Rough figures, taken from calculations and perturbed at random.

For Si migration by the vacancy mechanism in W (Im-3m, bcc, on W's site, paired with a vacancy of W), the diffusion activation energy expected from approximate r2SCAN is about 5.69 eV.
Property: E(Ga site, bulk GaSb) − E(main interface site); system: Sc in place of Ga at the interface of InAs on GaSb(001) (1.33×10¹⁴ per cm²); approximate r2SCAN value: about 0.1 eV.
Based on approximate PBE0, the E(−3/−2) - E$_{VBM}$ for a complex of a Ba-for-Hf substitution and a Ta-for-Hf substitution in monoclinic HfO$_{2}$ is estimated at about 6.0 eV.
With exchange and correlation described by approximate r2SCAN (Ansatz, unrelaxed), the bulk-to-site segregation energy for P for Si in plane 5 (site 1, with 2 Ge and 2 Si as neighbours) at a contact of amorphous Ti0.50(Si,Ge)0.50 on Si0.5Ge0.5, sample 2 is about -0.1 eV.
Note on a complex of a B-for-Ge substitution and a Ga-for-Si substitution in zinc-blende Si$_{0.5}$Ge$_{0.5}$ (long-range-ordered alloy): E$_{b}$ (positive means attraction) for neutral pair from neutral constituents with approximate HSE06 is about 0.18 eV.
Here the acceptor ionization energy (−1/0) for Ge on Al's site next to a vacancy of Al in α-Al2O3 (R-3c) (remark: Ge_Al–v_Al can rearrange into a lower defect) is given by approximate PBE0 as about 1.11 eV.
Evaluating the ΔE vs. main interface site (Si site, atomic layer 1 of Si) for the Si$_{0.5}$Ge$_{0.5}$/Si(110) heterostructure with an interfacial Ge or Si atom replaced by N (1.19×10¹⁴ cm⁻²) (remark: another sort of site lies lower; the alloy is an ordered stand-in) with approximate HSE06 gives about 0.02 eV.
Turning to a Si$_{0.34375}$Ge$_{0.65625}$/Ge$_{0.9375}$Sn$_{0.0625}$ heterostructure, coherently strained to (001)-oriented Ge, the approximate HSE06+SOC ΔE$_{c}$ (Ge$_{0.9375}$Sn$_{0.0625}$ relative to Si$_{0.34375}$Ge$_{0.65625}$) amounts to 0.20 eV.
Note on a complex of a Ca-for-Hf substitution and a Lu-for-Hf substitution in monoclinic HfO$_{2}$ (P2$_{1}$/c, #14) (remark: the host may rearrange around Ca_Hf–Lu_Hf(-1); the host may rearrange around Ca_Hf(0)): E$_{b}$ (positive means attraction) for $\mathrm{Ca_{Hf}}^{×}$ + $\mathrm{Lu_{Hf}}$′ -> ($\mathrm{Ca_{Hf}}$–$\mathrm{Lu_{Hf}}$)′ with approximate r2SCAN is about 0.03 eV.
Within the approximate r2SCAN+rVV10 approximation, the W$_{sep}$ for rock salt-structured vanadium nitride (001) with a cobalt(0001) overlayer takes the value about 3.10 J m⁻².
For interfacial Na_i in GaAs/Ge(001) (1.55×10¹⁴ cm⁻²), the approximate r2SCAN energy change on moving the impurity from bulk germanium to the interface is -0.13 eV.
In the approximate r2SCAN description of substitutional Sb on the N site at the Al$_{0.25}$Ga$_{0.75}$N/GaN(0001) interface (2.85×10¹⁴ cm⁻²), the segregation energy from bulk Al$_{0.25}$Ga$_{0.75}$N is about -0.5 eV.
The short answer is that the approximate HSE06+SOC ΔE$_{c}$ (AlAs relative to AlAs$_{0.375}$P$_{0.625}$) for an AlAs$_{0.375}$P$_{0.625}$/aluminum arsenide heterostructure, coherently strained to (001)-oriented GaAs is about 0.3 eV.
The ΔE$_{c}$ (LaYO$_{3}$ relative to OsSb$_{2}$) for Pnma LaYO3(100) on Pnnm OsSb2(010), according to approximate r2SCAN+rVV10 with HSE06 band edges, is about 3.52 eV.
We consider interstitial As diffusion in ordered crystalline InGaZnO$_{4}$ (P2/m, #10, triply positive), for which the approximate HSE06 [0 1 0] migration barrier is 0.6 eV.
For reference, the approximate r2SCAN+rVV10 W$_{ad}$ (unrelaxed) for the zirconium silicon sulfide/WSi$_{2}$N$_{4}$ monolayer contact is about 0.1 J m⁻².
In the case of N in place of Ge or Si at the interface of Si0.5Ge0.5 on Si(001) (1.69×10¹⁴ per cm²) (remark: another sort of site lies lower; the alloy is an ordered stand-in), the site energy w.r.t. the main interface site (substitutional, bulk-like Si) from approximate r2SCAN is about 0.2 eV.
Checked the approximate r2SCAN solute-vacancy binding energy (positive when binding is favorable) for $\mathrm{V_{Ru}}$-mediated $\mathrm{Ga_{Ru}}$ diffusion in hcp Ru (P6$_{3}$/mmc, #194) and got about 0.41 eV.
